Values estimated by a neural network for materials that may not exist (not calculations).

When eta-OZn₃Zr₃(100) surface is calculated with ML-r2SCAN+rVV10, the surface energy per unit area is 2.08 J m⁻².